# ML estimates for possibly hypothetical materials (not calculations)

Sr2ZnAsP [Pmmn]
functional: ML-r²SCAN
high-frequency dielectric constant ε∞ (r2SCAN): 8.7

NiThO3 [No. 62]
functional: ML-HSE06
high-frequency dielectric constant: 4.74